Neural-network predictions (not calculations).

According to ML-r²SCAN+rVV10 with HSE06 band edges, the cubic InAs(110)/tetragonal MnO2(100) interface has a valence offset (film less substrate) of 1.2 eV.
At the ML-r²SCAN+rVV10 with HSE06 band edges level, F-43m GaN(110) on I-42m Cu2ZnGeSe4(001) shows a valence offset (film less substrate) of -1.2 eV.